About these data: all values are estimated by a machine-learned model of the named method and are neither calculated nor measured. Some random noise has been added.

For bixbyite In2O3 containing W at a site normally held by In and H at a site normally held by O as nearest neighbours, ML-predicted HSE06 gives the pair binding energy (energy of the isolated neutral defects minus that of the neutral pair) as -1.7 eV.
The ML-predicted HSE06 result for the total binding energy (neutral cluster relative to all its separate neutral parts, positive if bound) of a dopant-vacancy complex of composition SGa2V in Ge is 4.1 eV.
Note on interstitial Ti at the plane of contact between VIr3 and Si(111) (remark: an idealized interface): segregation energy (final minus initial energy as the dopant leaves the semiconductor interior for the best interface site) with ML-predicted r2SCAN is -2.2 eV.
Modelling an overlayer of Cu(111) on CrB-type VB(101) with S at an areal density of 8.9 nm^-2 at the buried interface (remark: this method has passed no lab check, and failed one on pairs that react) with ML-predicted r2SCAN+rVV10, one finds that the relaxed separation work (lower of the values for leaving the impurity on the film or on the substrate) is 1.3 J/m2.
In ML-predicted r2SCAN, the minimum segregation energy (interface minus semiconductor interior, at the most favourable site) associated with one N atom in place of a host Si atom located at the SiGe(001)/RhSi boundary (remark: an idealized interface) is -3.8 eV.
Property: neutral-pair binding energy; system: Ge containing the Ag interstitial and Sb on the Ge sublattice as nearest neighbours; ML-predicted HSE06 value: 0.7 eV.
The ML-predicted HSE06 prediction for the trapping energy (energy released when the neutral cluster binds one more neutral interstitial) of the Pd_i defect held at the PV complex in silicon is about 3.72 eV.
For interstitial Fe added to the S2V complex in Si (Fd-3m), the interstitial trapping energy (energy before capture minus energy after, neutral charge states throughout) at the ML-predicted HSE06 level of theory is 2.2 eV.
Result for a substitutional Ag atom and the W-on-Si substitution in adjacent positions in the silicon lattice, ML-predicted HSE06 level, pair binding energy (energy of the isolated neutral defects minus that of the neutral pair): 0.6 eV.
The ML-predicted HSE06 number for the pairing energy (isolated neutral defects minus neutral pair, positive if bound) of InP with interstitial Au sitting right next to a single Ta atom replacing In is 1.07 eV.
If you need the segregation energy (best interface site versus semiconductor bulk, negative values favour pile-up) for an interstitial Mn atom at the junction of Ta2B and Si(001) (remark: an idealized interface), ML-predicted r2SCAN gives -2.2 eV.
For a system consisting of substitutional Sb where TaSi2 (CrSi2 type) meets Ge(111) (remark: an idealized interface), the ML-predicted r2SCAN segregation energy (final minus initial energy as the dopant leaves the semiconductor interior for the best interface site) is -0.9 eV.
